Calculated results with some random noise added

Task: estimate the approximate r2SCAN meta-GGA result for oxygen-vacancy-assisted migration of oxygen-site nitrogen in rutile TiO2 (q = +1) (remark: The test that the top is a first-order saddle didn't settle).
Answer: energy barrier for three-dimensional migration 1.18 eV

Q: What does approximate r2SCAN meta-GGA give for oxygen-vacancy-assisted migration of oxygen-site chlorine in bixbyite Sc2O3 (q = +1) (remark: At the lowest form or the saddle a carrier is only weakly bound, and spreads over much of the supercell)?
A: The energy barrier for three-dimensional migration is 2.95 eV.

Task: estimate the approximate r2SCAN meta-GGA result for Fe migration by the interstitial mechanism in SiO2 in P3221 (α-quartz, charge +2, unpaired electrons: 4).
Answer: energy barrier for migration along [0 0 1] 0.1 eV

Q: What does approximate r2SCAN meta-GGA give for W migration by the interstitial mechanism in HfO2 in P21/c (monoclinic, charge +2) (remark: The program warned of excitonic_instability at the lowest form or on the highest hop, so an electronic state may not be the lowest; At the highest saddle the closed shell isn't the lowest electronic state; If the spin changes on the way, to 2 unpaired electrons, the barrier in r2SCAN could be as low as 2.65 eV; If the spin changes on the way, to 2 unpaired electrons, the barrier in HSE06 could be as low as 2.78 eV)?
A: The energy barrier for migration along [1 0 1] is 3.35 eV.

Task: estimate the approximate HSE06 hybrid DFT result for Cu migration by the interstitial mechanism in WSe2 in P63/mmc (bulk 2H, charge +1).
Answer: E_mig within the (0 0 1) plane 0.5 eV

Q: What does approximate r2SCAN meta-GGA give for phosphorus hopping between interstitial positions in ZnO (q = +5) (remark: r2SCAN's barrier changed by +0.45 eV from the smaller supercell to the larger, so it may not be converged in the cell's size; In r2SCAN another form that isn't compact lies up to 0.2 eV below the one that the barrier counts from)?
A: The energy barrier for three-dimensional migration is 2.98 eV.

Q: What does approximate r2SCAN meta-GGA give for tantalum hopping between interstitial positions in β-Si3N4 (q = +2, unpaired electrons: 3)?
A: The energy barrier for migration along [0 0 1] is 1.76 eV.

Q: What does approximate r2SCAN meta-GGA give for titanium hopping between interstitial positions in GaN (q = +2, unpaired electrons: 2) (remark: If the spin changes on the way, to 0 unpaired electrons, the barrier in r2SCAN could be as low as 1.26 eV; If the spin changes on the way, to 0 unpaired electrons, the barrier in HSE06 could be as low as 1.52 eV)?
A: The E_mig within the (0 0 1) plane is 1.99 eV.

Q: What does approximate r2SCAN meta-GGA give for sulfur hopping between interstitial positions in tetragonal SnO (q = 0)?
A: The E_mig within the (0 0 1) plane is 0.4 eV.

Q: What does approximate r2SCAN meta-GGA give for hafnium hopping between interstitial positions in bulk 2H-WS2 (q = 0) (remark: In r2SCAN a form with the displaced host atom further from the guest, or the host further rearranged, lies up to 0.2 eV below the lowest compact form; If the spin changes on the way, to 2 unpaired electrons, the barrier in r2SCAN could be as low as 0.64 eV; If the spin changes on the way, to 2 unpaired electrons, the barrier in HSE06 could be as low as 0.69 eV)?
A: The E_mig within the (0 0 1) plane is 0.81 eV.

Task: estimate the approximate HSE06 hybrid DFT result for zinc hopping between interstitial positions in bixbyite In2O3 (q = +2).
Answer: energy barrier for three-dimensional migration 0.2 eV

Q: What does approximate r2SCAN meta-GGA give for nickel hopping between interstitial positions in fluorite-type CaF2 (q = +2, unpaired electrons: 2)?
A: The energy barrier for three-dimensional migration is 1.94 eV.

Q: What does approximate r2SCAN meta-GGA give for aluminum hopping between interstitial positions in rutile GeO2 (q = +3)?
A: The energy barrier for migration along [0 0 1] is 0.36 eV.

Q: What does approximate r2SCAN meta-GGA give for manganese hopping between interstitial positions in GaP (q = +2, unpaired electrons: 5)?
A: The energy barrier for three-dimensional migration is 1.28 eV.

Q: What does approximate r2SCAN meta-GGA give for oxygen-vacancy-assisted migration of oxygen-site nitrogen in wurtzite BeO (q = +1)?
A: The E_mig within the (0 0 1) plane is 2.38 eV.

Q: What does approximate HSE06 hybrid DFT give for H migration by the interstitial mechanism in AlN in P63mc (wurtzite, charge +1)?
A: The E_mig within the (0 0 1) plane is 0.95 eV.

Q: What does approximate r2SCAN meta-GGA give for boron hopping between interstitial positions in rocksalt ZrN?
A: The energy barrier for three-dimensional migration is 2.73 eV.

Task: estimate the approximate HSE06 hybrid DFT result for C migration by the interstitial mechanism in SiGe in F-43m (ordered zinc-blende, charge 0).
Answer: energy barrier for three-dimensional migration 1.32 eV

Task: estimate the approximate r2SCAN meta-GGA result for Si migration by the vacancy mechanism in La2O3 in P-3m1 (hexagonal, on La's site, paired with a vacancy of La, charge -2) (remark: The lowest form's or the saddle's largest moves, in the smaller cell and then in HSE06, add up to over 0.8 Å, so HSE06's value is less sure).
Answer: E_mig within the (0 0 1) plane 2.56 eV

Q: What does approximate r2SCAN meta-GGA give for indium-vacancy-assisted migration of indium-site boron in InP (q = -3)?
A: The energy barrier for three-dimensional migration is 2.32 eV.

Task: estimate the approximate HSE06 hybrid DFT result for Be migration by the interstitial mechanism in Si in Fd-3m (diamond-cubic, charge +2) (remark: The lowest form's or the saddle's largest moves, in the smaller cell and then in HSE06, add up to over 0.8 Å, so HSE06's value is less sure).
Answer: energy barrier for three-dimensional migration 0.17 eV

Q: What does approximate r2SCAN meta-GGA give for titanium hopping between interstitial positions in orthorhombic Si2N2O (q = +2, unpaired electrons: 2)?
A: The energy barrier for migration along [0 0 1] is 0.82 eV.

Q: What does approximate HSE06 hybrid DFT give for cobalt hopping between interstitial positions in monoclinic ZrO2 (q = +2, unpaired electrons: 1) (remark: If the spin changes on the way, to 3 unpaired electrons, the barrier in r2SCAN could be as low as 2.90 eV; If the spin changes on the way, to 3 unpaired electrons, the barrier in HSE06 could be as low as 2.59 eV)?
A: The energy barrier for migration along [1 0 1] is 3.29 eV.

Q: What does approximate r2SCAN meta-GGA give for N migration by the interstitial mechanism in BAs in F-43m (zinc-blende, charge +1)?
A: The energy barrier for three-dimensional migration is 1.43 eV.

Q: What does approximate r2SCAN meta-GGA give for silver hopping between interstitial positions in corundum Al2O3 (q = +2, unpaired electrons: 1)?
A: The energy barrier for three-dimensional migration is 1.9 eV.

Task: estimate the approximate HSE06 hybrid DFT result for magnesium-vacancy-assisted migration of magnesium-site copper in MgO (q = -2, unpaired electrons: 1) (remark: The lowest form has the vacancy as far from the guest as the definition allows, so they may repel, and be kept together only by the definition).
Answer: energy barrier for three-dimensional migration 1.91 eV

Q: What does approximate r2SCAN meta-GGA give for arsenic-vacancy-assisted migration of arsenic-site selenium in ordered zincblende In0.5Ga0.5As (q = +2) (remark: The guest and the vacancy have formal charges of one sign, so they may repel, and be kept together only by the definition)?
A: The E_mig within the (0 0 1) plane is 3.12 eV.

Q: What does approximate HSE06 hybrid DFT give for germanium hopping between interstitial positions in ordered crystalline InGaZnO4 (q = +2)?
A: The energy barrier for migration along [0 1 0] is 1.64 eV.

Q: What does approximate r2SCAN meta-GGA give for Ge migration by the interstitial mechanism in ZnSe in F-43m (zinc-blende, charge +2)?
A: The energy barrier for three-dimensional migration is 0.92 eV.

Task: estimate the approximate r2SCAN meta-GGA result for cobalt-vacancy-assisted migration of cobalt-site silver in hcp Co.
Answer: E_mig within the (0 0 1) plane 1.05 eV

Task: estimate the approximate HSE06 hybrid DFT result for yttrium-vacancy-assisted migration of yttrium-site scandium in rhombohedral YOF (q = -3).
Answer: E_mig within the (0 0 1) plane 2.93 eV

Q: What does approximate r2SCAN meta-GGA give for nickel-vacancy-assisted migration of nickel-site gold in fluorite-type NiSi2 (remark: In r2SCAN the search met a form with two or more host atoms on other elements' sites, 3.1 eV under the path's top)?
A: The energy barrier for three-dimensional migration is 3.59 eV.